Output of a DFT surrogate for real and hypothetical materials (not simulated directly)

Cu (110) contact to single-layer MoS<sub>2</sub> by ML-r2SCAN+rVV10 with HSE06 band edges (remark: this method failed a lab check) => n-type Schottky barrier 0.5 eV
monolayer WS2 on Ti3C2Cl2 by ML-r2SCAN+rVV10 with HSE06 band edges (remark: this method failed a lab check) => n-type Schottky barrier 0.8 eV
graphite contact to single-layer phosphorene by ML-r2SCAN+rVV10 with HSE06 band edges (remark: this method failed a lab check) => n-type Schottky barrier 0.7 eV
HfTe<sub>2</sub> contact to single-layer MoSSe (Se side down) by ML-r2SCAN+rVV10 with HSE06 band edges (remark: this method failed a lab check) => n-type Schottky barrier 1.2 eV
PdTe<sub>2</sub> contact to single-layer α-In<sub>2</sub>Se<sub>3</sub> (octahedral In down) by ML-r2SCAN+rVV10 with HSE06 band edges (remark: this method failed a lab check) => n-type Schottky barrier -0.3 eV
Hf (0001) contact to single-layer HfS<sub>2</sub> by ML-r2SCAN+rVV10 with HSE06 band edges (remark: this method failed a lab check) => n-type Schottky barrier 0.4 eV
Ru (0001) contact to single-layer ZrS<sub>3</sub> by ML-r2SCAN+rVV10 with HSE06 band edges (remark: this method failed a lab check) => n-type Schottky barrier 0.2 eV
monolayer Bi2Te3 on Sn(100) by ML-r2SCAN+rVV10 with HSE06 band edges (remark: this method failed a lab check) => n-type Schottky barrier -0.6 eV